Estimated by a model fitted to DFT

1. 4H-SiC, Cl substitutional on Si paired with a B substitutional on Si: ML-estimated HSE Eb (neutral defects, positive means attraction) 2.73 eV
2. cubic diamond (C), interstitial O atom paired with a substitutional P atom: estimated HSE Eb (Fermi level at the conduction band minimum, positive means attraction) 2.75 eV
3. sapphire (Al₂O₃), Ta substitutional on Al paired with a Ga substitutional on Al: surrogate HSE Eb (Fermi level at the conduction band minimum, positive means attraction) -0.18 eV
4. GaSb, Ga-on-Sb antisite defect paired with a F substitutional on Sb: ML-predicted HSE Eb (Fermi level at the valence band maximum, positive means attraction) 0.61 eV
5. HfO₂ (space group Pca2₁, #29), Se substitutional on O paired with a Se substitutional on O: ML-HSE Eb (Se_O²⁺ + Se_O⁴⁺ ⇌ (Se_O–Se_O)⁶⁺, positive means attraction) -0.01 eV
6. zinc-blende SiGe (space group F-43m), Sn on Ge's site next to interstitial O, an ordered alloy: ML-predicted HSE Eb (Fermi level at the conduction band minimum, positive means attraction) 0.02 eV
7. InP, interstitial K atom paired with a Ca substitutional on In: ML-HSE Eb (Fermi level at the valence band maximum, positive means attraction) 0.44 eV
8. fluorite CaF₂, interstitial C atom paired with a Te substitutional on F: estimated HSE Eb (Te_F⁺ + Cᵢ²⁺ ⇌ (Te_F–Cᵢ)³⁺, positive means attraction) 1.9 eV
9. anatase (TiO₂), Ga substitutional on Ti paired with a B substitutional on Ti: surrogate HSE Eb (B_Ti⁻ + Ga_Ti⁻ ⇌ (B_Ti–Ga_Ti)²⁻, positive means attraction) 0.13 eV
10. MgO, interstitial H atom paired with a Mn substitutional on Mg: estimated HSE Eb (Fermi level at the valence band maximum, positive means attraction) -1.05 eV
11. bixbyite In₂O₃, Hf substitutional on In paired with an As substitutional on O: ML-estimated HSE Eb (As_O⁺ + Hf_In⁺ ⇌ (As_O–Hf_In)²⁺, positive means attraction) -0.22 eV
12. cuprite (Cu₂O), Zn substitutional on Cu paired with a B substitutional on Cu: ML-HSE Eb (neutral defects, positive means attraction) 0.31 eV
13. monoclinic ZrO2 (space group P21/c), Nb on Zr's site next to interstitial Li: ML-HSE Eb (neutral defects, positive means attraction) 1.11 eV
14. HfZrO₄ (space group Pc, #7), interstitial F atom paired with a Ta substitutional on Zr, an ordered alloy: ML-predicted HSE Eb (Ta_Zr³⁻ + Fᵢ⁻ ⇌ (Ta_Zr–Fᵢ)⁴⁻, positive means attraction) 0 eV
15. Ge, interstitial Cu atom paired with a substitutional N atom: ML-HSE Eb (Fermi level at the conduction band minimum, positive means attraction) 1.11 eV
16. zinc-blende CdTe (space group F-43m), Br on Te's site next to Ti on Cd's site: ML-HSE Eb (Br_Te⁺ + Ti_Cd²⁺ ⇌ (Br_Te–Ti_Cd)³⁺, positive means attraction) -0.66 eV
17. AlAs, vacant Al site paired with a Ca substitutional on Al: ML-HSE Eb (Ca_Al⁰ + Va_Al⁰ ⇌ (Ca_Al–Va_Al)⁰, positive means attraction) 1.03 eV
18. GaN, Y substitutional on Ga paired with a S substitutional on N: ML-predicted HSE Eb (Fermi level at the conduction band minimum, positive means attraction) -0.15 eV
19. alpha-quartz SiO2 (space group P3221), C on Si's site next to Sb on Si's site: ML-predicted HSE Eb (neutral defects, positive means attraction) 0.92 eV
20. diamond cubic Si (space group Fd-3m), Ge on Si's site next to Mn on Si's site: ML-HSE Eb (Fermi level at the conduction band minimum, positive means attraction) 0.02 eV
21. beta-Ga₂O₃, P substitutional on O paired with a Na substitutional on Ga: ML-HSE Eb (Na_Ga²⁻ + P_O⁵⁺ ⇌ (Na_Ga–P_O)³⁺, positive means attraction) 4.46 eV
22. rutile SnO₂, Sr substitutional on Sn paired with a Sc substitutional on Sn: ML-predicted HSE Eb (neutral defects, positive means attraction) 1.32 eV
23. molybdenite (MoS₂) (space group P6₃/mmc, #194), interstitial K atom paired with a Ga substitutional on Mo: ML-predicted HSE Eb (Ga_Mo²⁻ + Kᵢ⁺ ⇌ (Ga_Mo–Kᵢ)⁻, positive means attraction) 1 eV
24. hafnon (HfSiO₄), Zn substitutional on Si paired with a Ga substitutional on Hf: ML-HSE Eb (Fermi level in the middle of the gap, positive means attraction) -0.47 eV